Output of a DFT surrogate for known or invented materials (not simulated directly):

ML-r²SCAN with hybrid band edges gives amorphous Al0.7Si0.3O0.66P0.66 on 4H-SiC (remark: a learned potential made the glass; this method failed a lab check) an electron barrier of 0.80 eV.

ML-HSE06+SOC predicts that Si0.125Ge0.875/Hg0.4375Zn0.5625S on Si0.75Ge0.25(110) (remark: this method failed a lab check) has a hole barrier from the first layer into the second of 1.51 eV.

ML-r2SCAN predicts that an isolated Sb impurity in Rh has a heat of solution from its element of -0.50 eV.

ML-r2SCAN predicts that KRb2Sr3Bi3O9 in C2 has a shear modulus of 21.2 GPa.

ML-r²SCAN+rVV10 gives amorphous silicon phosphorus oxynitride (P/(Si+P) = 0.28, N/(N+O) = 0.66) (remark: a learned potential made the glass) a density of 2.92 g/cm³.

ML-r2SCAN predicts that the CaAu5/6H-SiC (000-1) metal-semiconductor junction has an interface energy of 1.16 J/m².

ML-r²SCAN+rVV10 gives Rb2NbTe2S in No. 12 a formation energy of -1.11 eV/atom.

ML-r²SCAN+U on a learned potential's paths predicts that barium diffusion via vacancies in Ba2NiAs3O11 in No. 4 (ion charge: 2, path: the easiest) has a migration barrier of 1.25 eV.

ML-r²SCAN with HSE06's shift gives amorphous zirconium barium oxynitride (Ba/(Zr+Ba) = 0.1, N/(N+O) = 0.22) (remark: a learned potential made the glass; this method failed a lab check) a predicted Tauc gap of 3.57 eV.

ML-HSE06 predicts that Sc5Bi3O8Se4 in No. 38 has a formation energy of -2.34 eV/atom.

ML-r²SCAN+rVV10 gives amorphous In48Sn27Zn25 oxide (remark: a learned potential made the glass) a Young's modulus of 111 GPa.

ML-r²SCAN with HSE06's shift predicts that amorphous Ti0.4Ge0.22Sb0.15S0.23 (remark: a learned potential made the glass; this method failed a lab check) has a predicted Tauc gap of 1.89 eV.

ML-r²SCAN and r²SCAN+rVV10 predicts that ordered Sn0.5Ge0.5Te0.5Se0.5 in No. 31 has an electronic permittivity of 19.9.

ML-r2SCAN gives amorphous Sc56Ta44 oxide (remark: a learned potential made the glass) a static dielectric constant of 20.4.

an ML model of the study of a defect (r²SCAN+rVV10, against HSE06's band edges) gives selenium-site arsenic in ordered Hg0.25Zn0.75Se in No. 31 (remark: further charges may be stable) a defect's formation energy in mid-gap, under the growth that favours it of 1.05 eV.

ML-r2SCAN predicts that Ca6SiSnAs8 in C2/m has a hole mass of 0.85 m_e.

ML-r2SCAN predicts that Ba2(HF)3(VF6)(BF4)2F in No. 194 has a predicted band gap of 2.91 eV.

ML-r²SCAN+U gives the neutral zinc vacancy in Sr3Zn3NiF18 in No. 102 (Zn-rich) a formation energy of 8.76 eV.

ML-r²SCAN+rVV10 gives the orthorhombic Na2PtO2 (010)/ScP (100) (Fm-3m) interface (remark: this method failed a lab check) a work of separation of 0.99 J/m².

ML-r2SCAN gives a (101)-oriented surface of BeGeAsP in No. 9 an ionization energy of 5.38 eV.

ML-r²SCAN+rVV10 gives the (110) surface of KBiO2 in C2/c an ionization energy of 3.72 eV.

ML-r2SCAN gives MgCd2Ga2Se4O2 in No. 9 (remark: without LO-TO splitting) a highest zone-center phonon frequency of 645 cm-1.

ML-r²SCAN+rVV10 with HSE06 band edges predicts that the cubic Na2S (111)/palmierite-type Ba3V2O8 (0001) interface, coincidence cell 2 has a valence offset (film less substrate) of 1.96 eV.

ML-r2SCAN gives Cs2Li2Co4Ir5O18 in No. 107 a bulk modulus of 87 GPa.